Compound	Theory	Remark	low-frequency dielectric constant
amorphous Hf₀.₈₈B₀.₁₂O₀.₃₅N₁.₀₆	ML-r2SCAN	a learned potential made the glass	24.6
amorphous Zn81Ti19 oxide	ML-r2SCAN	a learned potential made the glass	15.7